These calculated values have been blurred a little, so none is exact.

Estimated ΔE_seg (GaN bulk → interface) for Si substituting for Al or Ga at the Al0.25Ga0.75N/GaN(0001) interface (2D concentration of 2.85×10¹⁴ atoms per cm²) (approximate DFT-r2SCAN): 0.1 eV.
For interfacial F_i in Si0.75Ge0.25/Si(001) (2D concentration of 1.69×10¹⁴ atoms per cm²) (remark: the alloy is an ordered stand-in), we find the approximate DFT-HSE06 ΔE_seg (Si0.75Ge0.25 bulk → interface) to be -0.05 eV.
Approximate DFT-r2SCAN | N replacing Ge or Si at the interface between Ge and the Si(001) substrate (2D concentration of 1.69×10¹⁴ atoms per cm²) (remark: another sort of site lies lower) | segregation energy from bulk Ge | about -0.52 eV
Estimated ΔE_seg (AlAs bulk → interface) for Ge in place of Al or Ga at the interface of AlAs on GaAs(001) (1.56×10¹⁴ per cm²) (approximate DFT-r2SCAN): -0.06 eV.
For the segregation energy from bulk Si for interfacial Br_i in Si0.5Ge0.5/Si(111) (2D concentration of 0.65×10¹⁴ atoms per cm²) (remark: another sort of site lies lower; the alloy is an ordered stand-in), the approximate DFT-r2SCAN value is about -0.36 eV.
For the Si0.5Ge0.5/Si(110) heterojunction with Pb on an interfacial Ge or Si site (2D concentration of 0.6×10¹⁴ atoms per cm²) (remark: the alloy is an ordered stand-in), the ΔE_seg (Si0.5Ge0.5 bulk → interface) expected from approximate DFT-r2SCAN is 0.0 eV.
The approximate DFT-r2SCAN prediction for the segregation energy from bulk Si of the Si0.5Ge0.5/Si(111) heterojunction with B on an interfacial Ge or Si site (2D concentration of 1.95×10¹⁴ atoms per cm²) (remark: the alloy is an ordered stand-in) is -0.3 eV.
We report the approximate DFT-r2SCAN segregation energy from bulk Ge for the Li interstitial at the interface between Ge and the Si(001) substrate (2D concentration of 0.84×10¹⁴ atoms per cm²) as -0.1 eV.
Result for Mg_Ge or Mg_Si at the Si0.5Ge0.5/Ge(001) heterointerface (2D concentration of 1.55×10¹⁴ atoms per cm²) (remark: the alloy is an ordered stand-in), approximate DFT-HSE06 level, segregation energy from bulk Ge: 0.06 eV.
Evaluating the ΔE_seg (Si0.5Ge0.5 bulk → interface) for Sn_Ge or Sn_Si at the Si0.5Ge0.5/Ge(001) heterointerface (2D concentration of 1.55×10¹⁴ atoms per cm²) (remark: the alloy is an ordered stand-in) with approximate DFT-HSE06 gives about 0.08 eV.
For the segregation energy from bulk Si of the Si0.5Ge0.5/Si(111) heterojunction with Sb on an interfacial Ge or Si site (2D concentration of 1.95×10¹⁴ atoms per cm²) (remark: the alloy is an ordered stand-in), approximate DFT-r2SCAN yields 0.03 eV.
For interfacial O_i in Si0.5Ge0.5/Si(111) (2D concentration of 1.95×10¹⁴ atoms per cm²) (remark: the alloy is an ordered stand-in), the approximate DFT-HSE06 segregation energy from bulk Si is -0.27 eV.
Based on approximate DFT-r2SCAN, the ΔE_seg (In0.5Ga0.5P bulk → interface) for Sb in place of P at the interface of In0.5Al0.5P on In0.5Ga0.5P(001) (0.78×10¹⁴ per cm²) is estimated at 0.1 eV.
The approximate DFT-r2SCAN functional places the ΔE_seg (In0.5Ga0.5As bulk → interface) for N substituting for As or P at the In0.5Ga0.5As/InP(001) interface (2D concentration of 1.43×10¹⁴ atoms per cm²) at -0.01 eV.
Here the ΔE_seg (Si0.75Ge0.25 bulk → interface) for interfacial H_i in Si0.75Ge0.25/Si(110) (2D concentration of 0.6×10¹⁴ atoms per cm²) (remark: the alloy is an ordered stand-in) is given by approximate DFT-r2SCAN as 0.05 eV.
For the ΔE_seg (In0.5Ga0.5As bulk → interface) for interstitial Cu at the In0.5Al0.5As/In0.5Ga0.5As(001) interface (2D concentration of 0.72×10¹⁴ atoms per cm²), the approximate DFT-r2SCAN value is about -0.06 eV.
